Machine-learning estimates, not calculations

ML-HSE06 predicts that a complex of substitutional Be on the Hf site and an interstitial F atom in monoclinic hafnium oxide (P2_1/c) has a binding energy (positive if they attract) (Fermi level at the host's own trapped hole's level) of -0.35 eV.
surrogate HSE06 predicts that a complex of substitutional La on the Ga site and substitutional Si on the N site in wurtzite gallium nitride (P6_3mc) has a binding energy (positive if they attract) (La_Ga(0) + Si_N(+3) → La_Ga–Si_N(+3)) of 1.38 eV.
ML-predicted HSE06 gives Mg on Si's site next to Se on C's site in 4H-SiC (P63mc) a binding energy (positive if they attract) (Mg_Si(-2) + Se_C(+2) → Mg_Si–Se_C(0)) of 2.67 eV.
ML-estimated HSE06 gives a complex of substitutional Mn and an interstitial H atom in diamond cubic silicon a binding energy (positive if they attract) (between neutral defects) of 1.43 eV.
ML-predicted HSE06 predicts that a complex of substitutional Fe on the Ga site and an interstitial O atom in zinc-blende gallium arsenide has a binding energy (positive if they attract) (Fe_Ga(-1) + O_i(0) → Fe_Ga–O_i(-1)) of 0.16 eV.
ML-predicted HSE06 predicts that Cl on P's site next to interstitial F in zinc-blende InP (F-43m) has a binding energy (positive if they attract) (between neutral defects) of 1.77 eV.